# Surrogate-model predictions for known or invented materials

The (010) surface plane of NaO4Rh2 (#59) was studied in ML-DFT (r2SCAN), where its ΔE_S* (r2SCAN) equals 0.5 eV.

The (0001) surface of PaCo5 (P-3m1) was studied in ML-DFT (r2SCAN), where its workfunction equals 4.0 eV.

S vacancy in Co3InSnS2 (R-3m) (in the growth that favours it most) was studied in ML-r2SCAN with HSE06 band edges (remark: further charges may be stable), where its formation energy with the Fermi level at midgap equals 1.9 eV.

Within ML-DFT (r2SCAN), AuBaCaGeSn2 (#69) is found to have a plasma frequency ωp of 1.8 eV.